cubic Ar (110) grown on cubic Si (100), coincidence cell 2 by ML-r2SCAN+rVV10 with HSE06 band edges -> Ev(Ar) - Ev(Si) -5.90 eV
film of SiN0.8O0.8 on InAlAs2 by ML-r2SCAN with hybrid band edges (remark: a learned potential made the glass; this method failed a lab check) -> Ec(Si1O0.8N0.8) - Ec(InAlAs2) 2.68 eV
K2ErGaO4 (space group C2/m), (11-1) surface by ML-r2SCAN (remark: 4f levels left out) -> E_vac − E_VBM 4.06 eV
HfW2 deposited on InAs (110) by ML-r2SCAN -> areal energy density of the interface 0.60 J m⁻²
Pt2Sn3 deposited on GaAs (110) by ML-r2SCAN with HSE06 band edges (remark: this method failed a lab check) -> Schottky barrier to the conduction band 0.77 eV
Ca2Sn2As3P (space group C2), V_{P} center by ML-HSE06 (remark: further charges may be stable) -> acceptor ionization energy (-1/0) 0.78 eV
Hf2Pt3Ag (space group P4mm) by ML-r2SCAN -> ΔHf -0.96 eV per atom
ScSi on ZnTe(001) by ML-r2SCAN -> areal energy density of the interface 0.04 J m⁻²